Co6Ga5Ge [Cmmm], (111) surface by ML-r²SCAN → specific surface energy 1.68 J/m2
(10-10)-oriented LuMgPd surface [P-62m] by ML-r²SCAN → specific surface energy 1.20 J/m2
(011)-oriented CuIn5Al4F30 surface [P-1] by ML-r2SCAN+rVV10 → specific surface energy 0.85 J/m2
(110)-oriented Fe7PdN2 surface [P4/mmm] by ML-GGA-PBEsol → specific surface energy 2.21 J/m2
V4MoMn [P4/mmm], (100) surface by ML-r2SCAN+rVV10 → specific surface energy 2.95 J/m2
(100)-oriented rubidium selenide surface [Pnma] by ML-r2SCAN+rVV10 → specific surface energy 0.32 J/m2
(01-18)-oriented CrSeI surface [R3m] by ML-r2SCAN+rVV10 → specific surface energy 0.49 J/m2
(10-12)-oriented Ta2W3Ge surface [P63/mmc] by ML-r²SCAN → specific surface energy 2.87 J/m2
(201)-oriented AgRuS4 surface [Cmmm] by ML-r²SCAN → specific surface energy 0.42 J/m2
NaLa5V4O18 [Cm], (201) surface by ML-r²SCAN → specific surface energy 0.72 J/m2
(110)-oriented MgOHg2 surface [I-42d] by ML-r2SCAN+rVV10 → specific surface energy 0.52 J/m2
CrS(S2) [Imma], (001) surface plane by ML-r²SCAN → specific surface energy 0.09 J/m2
AgP15 [P-1], (001) surface by ML-r2SCAN+rVV10 → specific surface energy 0.18 J/m2
(010)-oriented HfTi2Al3 surface [Cmmm] by ML-r²SCAN → specific surface energy 1.80 J/m2
Ca2Cd6In [P-3m1], (0001) surface by ML-r²SCAN → specific surface energy 0.65 J/m2
(20-23)-oriented Na3OI surface [P63/mmc] by ML-r2SCAN+rVV10 → specific surface energy 0.48 J/m2